These calculated values have been blurred a little, so none is exact.

The table lists the approximate HSE06 (0/−) level relative to the valence band maximum for a Ga-site vacancy in zinc-blende GaP (F-43m) (remark: v_Ga can rearrange into a lower defect) as 0.5 eV.
The approximate PBE0 functional places the (2+/+) level relative to the valence band maximum for a complex of a Sr atom occupying a La lattice site and a Hf atom occupying an Al lattice site in rhombohedral LaAlO3 (R-3c) at 0.4 eV.
If approximate PBE0 is used for C on O's site next to Si on Zr's site in monoclinic ZrO2 (P21/c), the resulting (4+/3+) level relative to the valence band maximum is about 3.29 eV.
For reference, the approximate HSE06 (2−/3−) level relative to the valence band maximum for a complex of a Ti atom occupying a Hf lattice site and a Sr atom occupying a Hf lattice site in HfO2 (Pca2_1) is about 3.77 eV.
Here the (+/0) level relative to the valence band maximum for a Ca-site vacancy in fluorite CaF2 (remark: the host may rearrange around v_Ca(+1); a lower state of v_Ca(+1) may be missing; the host may rearrange around v_Ca(0)) is given by approximate HSE06 as 0.88 eV.
In the case of a complex of a substitutional B impurity and a substitutional Al impurity in diamond (C), the (+/0) level relative to the valence band maximum from approximate r2SCAN is about -0.67 eV.
In the case of a complex of a Si atom occupying a Hf lattice site and a N atom occupying an O lattice site in o-HfO2 (Pca2_1) (remark: N_O–Si_Hf(+5) has rearranged away from the named sites; N_O–Si_Hf(+5) may not be converged; N_O–Si_Hf(+4) has rearranged away from the named sites), the (5+/4+) level relative to the valence band maximum from approximate HSE06 is 1.42 eV.
Applied to Zr on La's site next to a vacancy of O in hexagonal La2O3 (P-3m1), approximate r2SCAN gives the (3+/2+) level relative to the valence band maximum as 3.12 eV.
Question: For a complex of a H interstitial defect and a N atom occupying an O lattice site in HfSiO4 (I4_1/amd) (remark: N_O–H_i(-2) is lower with its parts further apart), what is the (0/2−) level relative to the valence band maximum in approximate PBE0? Answer: about 6.7 eV.
The short answer is that the approximate r2SCAN (0/−) level relative to the valence band maximum for a complex of a substitutional N impurity and a substitutional Al impurity in diamond cubic Si is 0.7 eV.
For Si on Hf's site in HfSiO4 (I41/amd), the (0/−) level relative to the valence band maximum expected from approximate r2SCAN is 4.32 eV.
According to approximate PBE0, the (0/2−) level relative to the valence band maximum for a complex of a P atom occupying a Si lattice site and a P atom occupying a Si lattice site in sinoite (Si2N2O) equals 6.2 eV.
We report the approximate PBE0 (3+/+) level relative to the valence band maximum for a complex of a Ga-site vacancy and a N atom occupying an O lattice site in beta-Ga2O3 (C2/m) (remark: N_O–v_Ga(+1) can rearrange into a lower defect; N_O–v_Ga can rearrange into a lower defect) as 2.6 eV.
Method: approximate HSE06; property: (+/0) level relative to the valence band maximum; structure: a complex of a Sn atom occupying an In lattice site and a N atom occupying an O lattice site in bixbyite In2O3 (Ia-3); value: about 1.18 eV.
Density functional theory with approximate HSE06 puts the (3+/+) level relative to the valence band maximum for a complex of a Ga-site vacancy and a N atom occupying an O lattice site in beta-Ga2O3 (remark: N_O–v_Ga(+1) can rearrange into a lower defect; N_O–v_Ga can rearrange into a lower defect) at about 1.8 eV.
For a complex of a Hf-site vacancy and a Ti atom occupying a Hf lattice site in monoclinic HfO2 (P2_1/c) (remark: the host may rearrange around Ti_Hf–v_Hf(-2); Ti_Hf–v_Hf(-4) may not be converged; Ti_Hf–v_Hf can rearrange into a lower defect), the approximate HSE06 (2−/4−) level relative to the valence band maximum is 2.09 eV.
Based on approximate r2SCAN, the (0/−) level relative to the valence band maximum for a complex of an O interstitial and an O interstitial in low quartz (SiO2) is estimated at about 3.80 eV.
Next is a complex of a Ta atom occupying a Hf lattice site and a La atom occupying a Hf lattice site in o-HfO2 (Pca2_1), where approximate HSE06 puts the (+/0) level relative to the valence band maximum at about 0.48 eV.
